Estimates for ideal, clean interfaces

P6₃/mmc NiAs(101̄1) on Pnma PtSi(011) / surrogate r2SCAN+rVV10 / W_sep 2.42 J/m2
Pm3̄m AuZn(100) on Pm3̄m PdCu₃(111) / surrogate r2SCAN+rVV10 / W_sep 3.12 J/m2
P6/mmm ThNi₂(101̄0) on P1̄ CaGe₂O₅(101̄) / surrogate r2SCAN+rVV10 (remark: this method failed a lab check: work of separation) / W_sep 2.62 J/m2
Pbam Ru₅Si₃(100) on Pm3̄m LaMg(100) / surrogate r2SCAN+rVV10 / W_sep 3.74 J/m2
Im-3m Cr(111) on R-3m Bi2Se3(0001) / surrogate r2SCAN+rVV10 (remark: this method failed a lab check: work of separation) / W_sep 2.26 J/m2
Fm-3m Be2C(111) on Fd-3m Ge(111) / surrogate r2SCAN+rVV10 / W_sep 0.95 J/m2
C2/m Ni₃Sn₄(001) on Pa3̄ RuTe₂(100) / surrogate r2SCAN+rVV10 (remark: this method failed a lab check: work of separation) / W_sep 1.2 J/m2
P63/mmc Ru(10-10) on Fdd2 Au2O3(110) / surrogate r2SCAN+rVV10 (remark: this method failed a lab check: work of separation) / W_sep 4.08 J/m2
Zn(0001)/ReO₃(110) stack / surrogate r2SCAN+rVV10 (remark: this method has passed no lab check, and failed one on pairs that react) / W_sep 0.59 J/m2
I4/mmm TiGa₃(001) on Fm3̄m NaI(110) / surrogate r2SCAN+rVV10 (remark: this method failed a lab check: work of separation) / W_sep 0.62 J/m2
Fm3̄m Cs₂PtCl₆(100) on I4̄2d SiO₂(110) / surrogate r2SCAN+rVV10 / W_sep 0.8 J/m2
P6₃mc CdS(112̄0) on P6₁ In₂Se₃(101̄0) / surrogate r2SCAN+rVV10 / W_sep 0.94 J/m2